Task: estimate the ML-r²SCAN result for tetragonal Ru2CaSiGe (space group No. 107).
Answer: wavelength of the dip in reflectivity 500 nm

Q: What does ML-r2SCAN+U shifted to the HSE06 gap give for NaLuMnO3 (space group Cmcm)?
A: The Abbe number Vd is 21.9.